Every entry in this file is a machine-learned estimate of what the listed functional would return, not a calculated or measured result. Some random noise has been added.

The ML-estimated DFT (r2SCAN) number for the interfacial dopant segregation energy of Zr at an interstitial site at the buried interface of Fe3Si-covered Si(111) (remark: an idealized interface) is -4.0 eV.
Here the dopant segregation energy (best interface site relative to the semiconductor interior, negative if the interface is preferred) for the Ta interstitial sitting between the V3Ge (relaxed from COD 1538974) film and the Si(111) surface (remark: an idealized interface) is given by ML-estimated DFT (r2SCAN) as about -2.34 eV.
Method: ML-estimated DFT (r2SCAN); property: best-site segregation energy (interface minus semiconductor interior); structure: one Mo atom in an interstitial position at the buried interface of V5Si3-covered SiGe(110) (remark: an idealized interface); value: -3.1 eV.
According to ML-estimated DFT (r2SCAN), the segregation energy (minimum dopant energy over interface sites minus its energy within the semiconductor) for the Fe_i defect placed at the NbGe2-on-Si(111) interface (remark: an idealized interface) equals -2.1 eV.
If you need the bulk-to-interface transfer energy (dopant energy at the best interface site minus that in the semiconductor) for an extra Cu atom between lattice sites at an interface site in the HfGe2/Si(001) stack (remark: an idealized interface), ML-estimated DFT (r2SCAN) gives about -1.32 eV.
The predicted segregation energy (minimum dopant energy over interface sites minus its energy within the semiconductor) for the Ca (fcc)/SiGe(110) interface with interstitial vanadium (remark: an idealized interface), using ML-estimated DFT (r2SCAN), is about -0.89 eV.
Note on B on a host lattice site at the interface of Si(111) with an overlayer of Ti2In5 (remark: an idealized interface): energy of segregation (dopant at the optimal interface site minus dopant in the semiconductor) with ML-estimated DFT (r2SCAN) is about -1.0 eV.
The minimum segregation energy (interface minus semiconductor interior, at the most favourable site) obtained with ML-estimated DFT (r2SCAN) for the Hf3Ge2/Si(001) heterointerface hosting Sb on a host lattice site (remark: an idealized interface) is -0.2 eV.
Estimated segregation energy for Sn on the Si sublattice where TiN meets Si(110) (remark: an idealized interface) (ML-estimated DFT (r2SCAN)): -0.40 eV.
For a system consisting of an extra Ta atom between lattice sites at the interface between Pb and Si(001) (remark: an idealized interface), the ML-estimated DFT (r2SCAN) segregation energy is -0.6 eV.
The ML-estimated DFT (r2SCAN) energy of segregation (dopant at the optimal interface site minus dopant in the semiconductor) for substitutional N at the plane of contact between ErSi (CrB type) and Ge(001) (remark: an idealized interface) is about -3.8 eV.
